{"compound": "Sr3AlO4F (010) surface", "space_group": "Pnma", "system": "from the bulk band edges", "method": "ML-HSE06", "ionization potential [eV]": 4.2}
{"compound": "melt-quenched amorphous zinc silicon tungsten oxide (Si/(Zn+Si+W) = 0.43, W/(Zn+Si+W) = 0.12)", "method": "ML-r2SCAN+rVV10", "remark": "a learned potential made the glass", "formation energy [eV/atom]": -2.4}
{"compound": "Cmcm Hf3AlN(001) on P63/mmc BaAgSb(0001)", "method": "ML-r2SCAN+rVV10 with HSE06 band edges", "remark": "this method failed a lab check", "electron barrier [eV]": 0.7}
{"compound": "cubic Sc2O3(110) contacted by TaN(10-11) (P-62m)", "method": "ML-r2SCAN+rVV10 with HSE06 band edges", "remark": "this method failed a lab check", "electron barrier [eV]": 1.6}
{"compound": "Mg2ZnSeS2", "space_group": "Cmc21", "system": "zinc-site cobalt, in the growth limit that most favours this defect", "method": "ML-r2SCAN with HSE06 band edges", "remark": "further charges may be stable", "formation energy with Fermi level in mid gap [eV]": 0.1}
{"compound": "Sc2VPd9", "space_group": "P4/mmm", "method": "ML-r²SCAN", "formation energy [eV per atom]": -0.7}
{"compound": "amorphous Sr52Ti40Si8 oxide", "method": "an ML model of a learned potential", "density [g/cm³]": 4.2}
{"compound": "cubic ZnS(100) contacted by cubic YB12(110)", "method": "ML-r2SCAN+rVV10 with HSE06 band edges", "remark": "this method failed a lab check", "electron barrier [eV]": 1.6}
{"compound": "melt-quenched amorphous AlSiON (19.2 at.% Al, 19.2 at.% Si, 49.8 at.% O and 11.7 at.% N)", "method": "an ML model of a learned potential", "density [g/cm³]": 2.7}
{"compound": "yttrium niobate (YNbO4)", "space_group": "I41/a", "method": "ML-PBE0", "remark": "without LO-TO splitting", "highest zone-center phonon frequency [cm⁻¹]": 818}
{"compound": "K2BaCdBiSb (010) surface", "space_group": "Pmc21", "method": "ML-r²SCAN", "surface energy [J/m²]": 0.3}
{"compound": "YRhB2O6", "space_group": "Fmm2", "method": "ML-r²SCAN", "mean electron effective mass [electron masses]": 1.8}
{"compound": "PdBaIn", "space_group": "P3m1", "method": "ML-r2SCAN, quasi-harmonic to first order", "mean linear thermal expansion at 300 K by r2SCAN [10⁻⁶/K]": 17}
{"compound": "SrLa4Mg2Si6Ni3Rh3", "space_group": "I-4m2", "method": "ML-r²SCAN", "shear modulus [GPa]": 43}
{"compound": "Al6CrCo2Sn2Rh4", "space_group": "R-3m", "system": "(01-18) surface", "method": "ML-r²SCAN", "work function [eV]": 4.7}
{"compound": "amorphous Ga0.9Sc0.1O1.5 on monolayer MoS2", "method": "ML-r2SCAN with hybrid band edges", "remark": "a learned potential made the glass; this method failed a lab check", "electron barrier [eV]": 0.5}
{"compound": "MgNbIr2 (110) surface", "space_group": "Pmm2", "method": "ML-r²SCAN", "adsorption energy of NH3 by r2SCAN [eV]": -1.2}
{"compound": "amorphous In6Se42Te52", "method": "ML-r2SCAN with HSE06's shift", "remark": "a learned potential made the glass; this method failed a lab check", "estimated Tauc gap [eV]": 0.7}
{"compound": "(Tb,Ti)Ox-inserted amorphous SiO2/HfO2 (inserted cations: 50% Tb, 50% Ti)", "method": "ML-r²SCAN", "remark": "a learned potential made the glass; this method failed a lab check; the HfO2 is largely crystalline", "threshold shift [V]": -0.21}
{"compound": "TiCu on ZnTe(001)", "method": "ML-r2SCAN with HSE06 band edges", "remark": "this method failed a lab check", "electron barrier [eV]": 1.1}
{"compound": "In0.5625Al0.3125Ga0.125P/InAsP (37.5% P) heterojunction (substrate: Zn0.375Cd0.625S(001))", "method": "ML-HSE06+SOC", "remark": "this method failed a lab check", "hole barrier from the first layer into the second [eV]": -0.7}
{"compound": "C16H16Cl6O12", "space_group": "P-1", "method": "ML-HSE06", "estimated band gap [eV]": 3.0}
{"compound": "Mg3AlSbTe3", "space_group": "Pnna", "method": "ML-r2SCANh", "remark": "without LO-TO splitting", "highest zone-center phonon frequency [cm⁻¹]": 347}
{"compound": "CrSi6Ga5", "space_group": "Cmmm", "method": "ML-r2SCAN, quasi-harmonic to first order", "mean linear thermal expansion at 300 K by r2SCAN [10⁻⁶/K]": 12}